Q: What does ML-r²SCAN+rVV10 give for melt-quenched amorphous Al2O3-ZrO2-BaO (molar ratio 52.7:24.4:22.9) (remark: a learned potential made the glass)?
A: The Young's modulus (Y) is 107 GPa.

Q: What does ML-r²SCAN and r²SCAN+rVV10 give for Na2Li7Ca6Ga2P9 (P1, No. 1)?
A: The static dielectric constant is 15.7.

Q: What does ML-r²SCAN+rVV10 give for KRb5MgI6Br2 (C2/m)?
A: The estimated energy gap is 4.09 eV.

Q: What does ML-DFT-r2SCAN give for a neutral Bi vacancy in Cs2Au2CdBi2 (Ibam) (Bi-rich)?
A: The ΔEf is 1.61 eV.

Task: estimate the ML-DFT-HSE06 result for the (001) face of Si4H6GdFO6 (C2/m, No. 12) (from the bulk band edges).
Answer: IP 8.32 eV

Q: What does ML-DFT-r2SCAN give for the (001) surface of TiNbBi2 (P-4m2)?
A: The vacuum work function is 4.35 eV.

Task: estimate the ML-PBEsol + SOC result for Ce3ReN6 (Cmc21, No. 36).
Answer: electrical resistivity at 300 K 164 micro-ohm cm

Task: estimate the ML-r²SCAN+rVV10 with HSE06 band edges result for trigonal La2O2S(0001) covered by fcc Al(110) (remark: this method failed a lab check).
Answer: Schottky barrier Φn 0.79 eV

Task: estimate the ML-DFT-r2SCAN result for CsAu5Ga9 (P63/mmc, No. 194).
Answer: estimated energy gap 0.00 eV

Task: estimate the ML-DFT-r2SCAN result for the (21-31) surface of Al6Sb4Te3 (R3).
Answer: specific surface energy 0.57 J/m^2

Q: What does ML-r²SCAN+rVV10 give for amorphous La70Ti17Nb13 oxide (remark: a learned potential made the glass)?
A: The Young's modulus (Y) is 85 GPa.

Task: estimate the ML model of a dielectric-dependent hybrid + SOC result for SrZr0.25Ti0.75O3/NaTa0.25Sb0.75O3 on BaTiO3(001) (remark: this method failed a lab check).
Answer: barrier height for electrons going from the first layer to the second layer -0.62 eV

Task: estimate the ML-DFT-PBEsol result for Ba3Cu4P2 (P-3m1).
Answer: electrical resistivity at 300 K 49 micro-ohm cm

Task: estimate the ML-r²SCAN+rVV10 with HSE06 band edges result for a film of monoclinic Y2MoO6(010) on tetragonal ZnP2(001).
Answer: barrier height for holes going from the film to the substrate -2.29 eV

Q: What does ML-HSE06 + SOC give for the Ge1−xSnx (x = 0.03125)/Si heterojunction, pseudomorphic on InP(001) (remark: this method failed a lab check)?
A: The barrier height for holes going from the first layer to the second layer is 0.55 eV.

Task: estimate the ML-r²SCAN+rVV10 result for the (001) surface of Al2GaAs3 (I-4m2) (from the bulk band edges).
Answer: IP 5.27 eV

Q: What does ML-DFT-r2SCAN give for the (10-1) face of Ca6Si3As6P2Pb (Cc, No. 9)?
A: The IP is 4.07 eV.

Task: estimate the ML-DFT-r2SCAN result for a neutral Y monovacancy in Y5Ge4 (Cmce, No. 64) (Y-rich).
Answer: ΔEf 2.79 eV

Task: estimate the ML-DFT-r2SCAN result for the (11-3) face of Be3TeSe2 (Cc, No. 9).
Answer: IP 5.94 eV

Q: What does ML-DFT-r2SCAN give for a neutral N monovacancy in Ti2GaN MAX phase (N-rich)?
A: The ΔEf is 4.97 eV.

Task: estimate the ML-DFT-r2SCAN result for CaGaO2Cl (C2/m, No. 12).
Answer: formation energy from the elements -2.55 eV atom⁻¹

Task: estimate the ML-DFT-r2SCAN result for the amorphous SiO2/HfO2 interface modified by an oxide layer of 75 at.% Ba and 25 at.% Pa on a cation basis (remark: a learned potential made the glass; this method failed a lab check; the HfO2 is largely crystalline).
Answer: threshold voltage shift -1.038 V

Task: estimate the ML-r²SCAN, quasi-harmonic to first order result for YScPtZn (F-43m).
Answer: r²SCAN orientation-averaged coefficient of linear thermal expansion at room temperature 13.2 10⁻⁶/K

Q: What does ML-DFT-r2SCAN give for the amorphous SiO2/HfO2 interface modified by an oxide layer of 75 at.% Gd and 25 at.% Ag on a cation basis (remark: a learned potential made the glass; this method failed a lab check; the HfO2 is largely crystalline)?
A: The threshold voltage shift is -0.717 V.